Estimated by a model fitted to DFT

When Br substituting for O and a vacancy left by a missing O atom side by side in monoclinic HfO2 is calculated with surrogate HSE06, the binding energy (positive if they attract) (Br_O(0) + v_O(0) → Br_O–v_O(0)) is 0.91 eV.

When interstitial tin diffusion in ZnTe (F-43m) (zinc-blende, charge -2) is calculated with estimated r2SCAN, the long-range migration barrier is 0.97 eV.

When the nearest-neighbour pair of the N_i defect and a single F atom replacing O in rutile SnO2 is calculated with ML-predicted HSE06, the binding energy with pair and constituents neutral is 1.41 eV.

We ran ML-estimated HSE06 on an iron interstitial beside nickel at an aluminum site in α-Al2O3 (R-3c) and found that its complex binding energy for total charge -3 is 1.12 eV.

When Rh-site La with an adjacent Rh vacancy in fcc Rh is calculated with ML-r2SCAN, the kinetic barrier to long-range diffusion is 2.23 eV.

We ran estimated HSE06 on Cr replacing a Si atom paired with Mo substituting for Si in diamond cubic Si (Fd-3m) and found that its pair binding energy at total charge 0 is 0.69 eV.

We ran surrogate HSE06 on a N vacancy paired with a Be interstitial in alpha-GaN (remark: shallow levels aren't counted) and found that its +3/+1 charge-state transition energy above the VBM is 1.56 eV.

We ran surrogate HSE06 on the Al_Zn-Na_Zn pair in InGaZnO4 (P2/m) (an ordered alloy) and found that its equilibrium binding energy at mid-gap is 0.46 eV.

We ran ML-predicted HSE06 on Mg on Si's site next to Y on Si's site in α-quartz SiO2 and found that its energy gain upon Mg_Si(-1) + Y_Si(-1) → Mg_Si–Y_Si(-2) is 0.15 eV.

We ran estimated r2SCAN on F_O + V_O complex in the +3 charge state in Sc2O3 (Ia-3) (bixbyite) and found that its rate-limiting migration barrier is 1.06 eV.

We ran ML-HSE06 on a single La atom replacing Hf immediately neighbouring Si occupying one Zr site in Hf0.5Zr0.5O2 in hafnia's polar orthorhombic form, with Hf and Zr in alternate (001) planes (remark: shallow levels aren't counted) and found that its 0/-1 thermodynamic level (from VBM) is 1.09 eV.

When a complex of Sr substituting for Mo and a S vacancy in molybdenite (MoS2) (P63/mmc) is calculated with ML-predicted HSE06, the defect-pair binding energy for Sr_Mo(-1) + v_S(0) → Sr_Mo–v_S(-1) is 1.31 eV.

When As on N's site next to Sn on Al's site in wurtzite AlN is calculated with surrogate HSE06, the reaction energy gain for As_N(0) + Sn_Al(-1) → As_N–Sn_Al(-1) is 0.69 eV.

When the As_O substitutional defect with one Mg atom in place of a host In atom as its nearest neighbour in cubic In2O3 is calculated with ML-HSE06, the fixed-charge binding energy (q = +4) is 3.08 eV.

We ran surrogate r2SCAN on mobile interstitial B [+1] in ZrO2 (P42/nmc) (tetragonal) and found that its migration enthalpy is 1.27 eV.

We ran surrogate HSE06 on Sn on Ca's site next to interstitial Ni in fluorite CaF2 (remark: shallow levels aren't counted) and found that its position of the 0/-1 level above the VBM is 8.08 eV.

We ran surrogate HSE06 on the Ga_W substitutional defect next to a single W vacancy in 2H-WSe2 (P63/mmc) and found that its binding energy of the complex formed via Ga_W(-1) + v_W(-1) → Ga_W–v_W(-2) is 0.7 eV.

When interstitial Cu paired with a vacancy left by a missing O atom at nearest-neighbour distance in wurtzite ZnO is calculated with estimated HSE06 (remark: shallow levels aren't counted), the ε(+4/+3) above the valence band maximum is 0.06 eV.

We ran ML-predicted HSE06 on W migration by the vacancy mechanism in ZnSe (F-43m) (zinc-blende, on Zn's site, paired with a vacancy of Zn, charge -1) and found that its hopping barrier for long-range diffusion is 1.83 eV.

When interstitial Cr adjacent to a vacant C site in 4H-SiC is calculated with ML-estimated HSE06, the E_B (neutral) is 3.79 eV.

When Mn_int in charge state +2 in GeO2 (P42/mnm) (rutile) is calculated with surrogate HSE06, the migration barrier is 0.48 eV.

We ran ML-estimated HSE06 on a nearest-neighbor pair of Zr substituting for B and As at a B site in h-BN (P63/mmc) and found that its binding energy associated with As_B(0) + Zr_B(-1) → As_B–Zr_B(-1) is 1.21 eV.

When the 1NN complex of the Na-on-Ga substitution with Li at a site normally held by Ga in β-Ga2O3 is calculated with ML-estimated HSE06, the complex binding energy for total charge -4 is -1.52 eV.

When the Ge_Mg-V_Mg complex in rock-salt MgO is calculated with estimated HSE06 (remark: shallow levels aren't counted), the +2/+1 ionization level above the VBM is 0.09 eV.

When one S atom in place of a host O atom adjacent to interstitial N in α-SnO is calculated with estimated HSE06, the equilibrium binding energy at mid-gap is 0.09 eV.

We ran surrogate HSE06 on the 1NN complex of P on the Si sublattice with C substituting for O in sinoite (Si2N2O) (remark: shallow levels aren't counted) and found that its transition level for 0/-1 relative to the VBM is 3.31 eV.

We ran ML-predicted HSE06 on the first-neighbour pair formed by an interstitial Cl atom and Sb occupying one Ge site in germanium (remark: shallow levels aren't counted) and found that its +1/0 level relative to the VBM is 0.41 eV.

When a hafnium substitutional on silicon complexed with a vanadium interstitial in β-silicon nitride is calculated with surrogate HSE06, the complex binding energy (neutral defects, isolated defects minus complex) is 0.94 eV.